Machine-learning estimates for known or invented materials (not calculations):

Q: What does ML-DFT-r2SCAN give for InIr2Sn3Sr2 (Cm)?
A: The estimated band gap with SOC is 0.00 eV.

Task: estimate the ML-DFT-r2SCAN result for AgAl4GaS8 (P-42m).
Answer: energy harvesting figure of merit in the optimum orientation 0.54 GPa